Task: estimate the ML-r²SCAN+rVV10 result for tetragonal TiAlN2(001) [rock salt (100)] grown on monoclinic CuAl(10-1) (remark: this method failed a lab check).
Answer: work of interfacial separation 2.17 J m-2

Q: What does ML-r²SCAN+rVV10 give for Cmc21 SrBi2Ta2O9(100) on I4mm Pb2ZrTiO6(110) [perovskite (100)] (remark: this method failed a lab check)?
A: The work of interfacial separation is 1.65 J m-2.

Task: estimate the ML-r²SCAN+rVV10 result for cubic RbMnF3(110) grown on cubic Si(100) (remark: this method failed a lab check).
Answer: work of interfacial separation 1.09 J m-2

Task: estimate the ML-r²SCAN+rVV10 result for cubic CdS(110) grown on tetragonal CuInS2(110) (remark: this method failed a lab check).
Answer: work of interfacial separation 1.04 J m-2

Q: What does ML-r²SCAN+rVV10 give for P63/mmc V2AlC(0001) on P-4m2 Ga2AsP(001) [zincblende (100)] (remark: this method failed a lab check)?
A: The work of interfacial separation is 3.17 J m-2.

Q: What does ML-r²SCAN+rVV10 give for fluorite CaF2(110) grown on antifluorite Na2Te(110) (remark: this method failed a lab check)?
A: The work of interfacial separation is 0.53 J m-2.

Q: What does ML-r²SCAN+rVV10 give for Pnma SrZrO3(001) on F-43m AlSb(111)B (remark: this method failed a lab check)?
A: The work of interfacial separation is 1.37 J m-2.

Task: estimate the ML-r²SCAN+rVV10 result for antifluorite Ir2P(111) grown on tetragonal InGaP2(100) [zincblende (110)] (remark: this method failed a lab check).
Answer: work of interfacial separation 2.27 J m-2

Q: What does ML-r²SCAN+rVV10 give for perovskite SrBiO3(011) grown on rhombohedral GaF3(01-12) (remark: this method failed a lab check)?
A: The work of interfacial separation is 0.97 J m-2.

Task: estimate the ML-r²SCAN+rVV10 result for Pnma PtGe(011) on P-4m2 AlInP2(100) [zincblende (110)] (remark: this method failed a lab check).
Answer: work of interfacial separation 1.37 J m-2

Q: What does ML-r²SCAN+rVV10 give for fcc Al(111) grown on rhombohedral RbTbS2(10-14) (remark: this method failed a lab check)?
A: The work of interfacial separation is 0.59 J m-2.

Task: estimate the ML-r²SCAN+rVV10 result for α-Pt2Si(112) grown on tetragonal InGaSb2(112) [zincblende (110)], lattice match 3 (remark: this method failed a lab check).
Answer: work of interfacial separation 1.61 J m-2